Q: What does ML-r²SCAN give for ZnO (0001) covered by Tb?
A: The interface energy is -7.1 J/m².

Q: What does ML-r²SCAN give for BAs (001) covered by Ni$_2$In$_3$?
A: The interface energy is 0.9 J/m².

Task: estimate the ML-r²SCAN result for GaN (000$\bar{1}$) covered by CoAl.
Answer: interface energy 1.1 J/m²

Task: estimate the ML-r²SCAN result for AlGaN$_2$ (000$\bar{1}$) covered by Ti$_2$Pd.
Answer: interface energy -0.6 J/m²

Q: What does ML-r²SCAN give for 6H-SiC (000$\bar{1}$) covered by Ti$_5$Ge$_3$?
A: The interface energy is 2.0 J/m².

Task: estimate the ML-r²SCAN result for ZnO (10$\bar{1}$0) covered by HfZn$_2$.
Answer: interface energy -0.8 J/m²

Q: What does ML-r²SCAN give for AlGaAs$_2$ (110) covered by ZrRuSi?
A: The interface energy is 0.9 J/m².

Task: estimate the ML-r²SCAN result for VSb2 on AlGaSb2(001).
Answer: interface energy 0.8 J/m²

Task: estimate the ML-r²SCAN result for Si (001) covered by Nb$_4$N$_5$.
Answer: interface energy 1.6 J/m²

Task: estimate the ML-r²SCAN result for Zr6FeAl2 on BP(001).
Answer: interface energy 0.4 J/m²

Q: What does ML-r²SCAN give for diamond (111) covered by NbCr$_2$?
A: The interface energy is 3.1 J/m².

Task: estimate the ML-r²SCAN result for Cd$_2$SeTe (110) covered by Rh.
Answer: interface energy 1.0 J/m²

Task: estimate the ML-r²SCAN result for diamond (111) covered by NbO.
Answer: interface energy 1.9 J/m²

Task: estimate the ML-r²SCAN result for AlGaAs$_2$ (001) covered by ZrRu.
Answer: interface energy 0.8 J/m²

Q: What does ML-r²SCAN give for Si (110) covered by NiAs$_2$?
A: The interface energy is 0.7 J/m².

Task: estimate the ML-r²SCAN result for AlGaSb$_2$ (001) covered by TaPt$_2$.
Answer: interface energy 0.5 J/m²

Task: estimate the ML-r²SCAN result for Ni2Si on GaN(10-10).
Answer: interface energy 1.8 J/m²

Task: estimate the ML-r²SCAN result for 3C-SiC (001) covered by VNi$_2$Ga.
Answer: interface energy 1.4 J/m²

Q: What does ML-r²SCAN give for diamond (001) covered by Rh?
A: The interface energy is 3.7 J/m².

Task: estimate the ML-r²SCAN result for AlSb (110) covered by ScSn$_2$.
Answer: interface energy 0.3 J/m²

Q: What does ML-r²SCAN give for β-Ga$_2$O$_3$ (100) covered by NiAs$_2$?
A: The interface energy is 1.7 J/m².

Task: estimate the ML-r²SCAN result for CdTe (001) covered by Mo$_3$P.
Answer: interface energy 1.2 J/m²

Q: What does ML-r²SCAN give for AlN (10$\bar{1}$0) covered by HfNi$_2$Ga?
A: The interface energy is 1.7 J/m².

Q: What does ML-r²SCAN give for diamond (111) covered by HfGe$_2$?
A: The interface energy is 2.6 J/m².